These calculated values have been blurred a little, so none is exact.

The predicted segregation energy at the deepest site for O in Ni at 700 K, using approximate r2SCAN, is about -1.9 eV.
Approximate r2SCAN | Pt in Mo at 500 K | segregation energy at the deepest site | about -1.89 eV
In the case of S in Ag at 500 K, the segregation energy at the deepest site from approximate r2SCAN is -0.51 eV.
For the segregation energy at the deepest site of As solute in hcp Co at 650 K, approximate r2SCAN yields 0.04 eV.
With approximate r2SCAN, the segregation energy at the deepest site for Re in Ni at 450 K is -0.15 eV.
With exchange and correlation described by approximate r2SCAN, the segregation energy at the deepest site for Br-doped Ta at 650 K is about -2.62 eV.
